Surrogate-model predictions for possibly hypothetical materials (not simulated directly)

Crystal & Space group & Case & Theory & Remark & Result \\
\hline
GaNb7 & Im-3m & - & ML-DFT-r2SCAN & - & ΔE$_{f}$ -0.07 eV/atom \\
MgZnPN3 & Cc & Mg on P's site & ML-r²SCAN with HSE06 band edges & further charges may be stable & (0/-) thermodynamic transition level above the valence band edge 1.07 eV \\
Mn3FeRh4S11 & P1 & (-122) surface, from the bulk band edges & ML-DFT-r2SCAN & - & ionization potential 5.54 eV \\
Rb$_{3}$Ac(GaO$_{3}$)$_{2}$ & No. 3 & - & ML-DFT-r2SCAN & - & valence-band hole effective mass 6.8 m_0 \\